These calculated values have been blurred a little, so none is exact.

Result for the Bi–vacancy pair (E center) in silicon, approximate HSE06 hybrid DFT level, E_b for neutral defects (energy cost of separating the pair): 2.05 eV.
Approximate HSE06 hybrid DFT | a defect pair of Zn-site Li and O-site N in IGZO (P2/m, ordered mixed crystal) | E_b for neutral defects (energy cost of separating the pair) | about 0.4 eV
Estimated E_b for neutral defects (energy cost of separating the pair) for a defect pair of O-site C and Si-site Ge in alpha-quartz silica (remark: C_O–Ge_Si can rearrange into a lower defect) (approximate HSE06 hybrid DFT): 0.4 eV.
The approximate HSE06 hybrid DFT result for the E_b for neutral defects (energy cost of separating the pair) of a defect pair of Hf-site La and Hf-site La in ordered Hf0.5Zr0.5O2 (Pc, ordered mixed crystal) (remark: the host may rearrange around La_Hf–La_Hf(0); La_Hf–La_Hf can rearrange into a lower defect) is 0.82 eV.
The approximate HSE06 hybrid DFT number for the E_b for neutral defects (energy cost of separating the pair) of As on Ge's site next to B on Ge's site in diamond-cubic Ge (Fd-3m) is about 0.69 eV.
The table lists the approximate HSE06 hybrid DFT E_b for neutral defects (energy cost of separating the pair) for Hf on Al's site next to interstitial H in wurtzite AlN (P63mc) as 3.56 eV.
Using approximate HSE06 hybrid DFT, we find that the E_b for neutral defects (energy cost of separating the pair) for a defect pair of a Bi substitutional and an interstitial Ni atom in silicon is 0.09 eV.
Note on a defect pair of Zn-site Li and Ga-site Sn in IGZO (P2/m, ordered mixed crystal): E_b for neutral defects (energy cost of separating the pair) with approximate HSE06 hybrid DFT is 3.15 eV.
In approximate HSE06 hybrid DFT, the E_b for neutral defects (energy cost of separating the pair) associated with a defect pair of Zn-site Sn and a Zn vacancy in zinc oxide is about 5.47 eV.
Checked the approximate HSE06 hybrid DFT E_b for neutral defects (energy cost of separating the pair) for a defect pair of O-site Cl and an O vacancy in α-alumina and got about 1.74 eV.
The E_b for neutral defects (energy cost of separating the pair) that approximate HSE06 hybrid DFT assigns to Cd on In's site next to a vacancy of P in zinc-blende InP (F-43m) is 2.2 eV.
Note that the approximate HSE06 hybrid DFT E_b for neutral defects (energy cost of separating the pair) for a defect pair of Si-site Al and Si-site Ge in 4H-silicon carbide is about 0.02 eV.
Property: E_b for neutral defects (energy cost of separating the pair); system: N on C's site next to S on C's site in C (Fd-3m); approximate HSE06 hybrid DFT value: 2.42 eV.
